Estimates, from a fitted model

Each compound, then its ML-estimated room-temperature thermal conductivity [W/(m K)]
Cu3NbS1.69Se2.31, 2.74
YbMg1.9Zn0.1O2, 2.94
Ni0.25TiS1.88Te0.12 [P-3m1, No. 164], 1.53
Sr6Zn4GeAs8, 1.28
AgCuSe2, 2.63
K3Na6Cr3As2Se12, 0.66
Cu1.78Se0.9S0.1, 1.05
Cu3NbS3.05Se0.95 [P-43m, No. 215], 3.14
chalcopyrite As2BeGe, 36.2
Mg3Si2Te6, 1.94
Pr3Al5O12 [Ia-3d, No. 230], 8.2
Na3FePSiO7, 1.79
Sr4ErB3O10, 1.56
AgSbTe0.6Se1.4, 0.68
V1.13Se0.5Te1.5, 2.43
YbOH, 3.83
Ni2O, 23.9
Mn3In5O12 [Ia-3d, No. 230], 6.4
Cr0.6Co0.4Se, 2.32
Cd2Sn, 37.8
Zr0.98Yb0.02CoBi, 10.3
EuFe2S2.29Se0.71, 2.05
SrFPbRhS3 [P4/nmm, No. 129], 1.08
Ba3LaP3, 0.91